Approximate values: calculated results with some random noise added.

Q: What is the approximate HSE06 hybrid DFT migration barrier in the (0 0 1) plane for Br hopping between interstitial positions in wurtzite ZnO (1+ charge state) (remark: In r2SCAN a form with the displaced host atom further from the guest, or the host further rearranged, lies up to 0.2 eV below the lowest compact form)? A: 0.10 eV.
With exchange and correlation described by approximate r2SCAN with HSE06 band edges, the hole barrier height for a NiB/Ga2AsP (001) stack (remark: this method failed its lab check) is about 0.9 eV.
This section concerns orthorhombic MgB7 (010) grown on tetragonal InGaP2 (100) [zincblende (110)], whose CBM of MgB7 relative to InGaP2 in approximate r2SCAN+rVV10 with HSE06 band edges is 1.1 eV.
Approximate HSE06 hybrid DFT puts the migration barrier for 3D percolation for N hopping between interstitial positions in zircon-type HfSiO4 (3+ charge state) at about 2.32 eV.
For the metastable ε(2+/+) − E_v of the point defect V_S in zinc-blende ZnS (F-43m, no. 216), approximate HSE06 hybrid DFT yields about 1.7 eV.
If you need the VBM of Ca2Ta2O7 relative to RbCl for pyrochlore Ca2Ta2O7 (100) grown on cubic RbCl (100), approximate r2SCAN+rVV10 with HSE06 band edges gives about 0.14 eV.
The table lists the approximate HSE06 hybrid DFT metastable ε(+/0) − E_v for a nearest-neighbor O_i–H_i pair in bixbyite In2O3 as about 1.96 eV.
Applied to V_Ga-mediated Si_Ga diffusion in zinc-blende GaP (2- charge state), approximate r2SCAN meta-GGA gives the migration barrier for 3D percolation as about 2.64 eV.
Approximate r2SCAN meta-GGA puts the three-dimensional diffusion barrier (upper limit) for Ta migration by the interstitial mechanism in ZnO (P63mc, wurtzite, charge +5) (remark: In r2SCAN a form with the displaced host atom further from the guest, or the host further rearranged, lies up to 0.8 eV below the lowest compact form) at 1.64 eV.
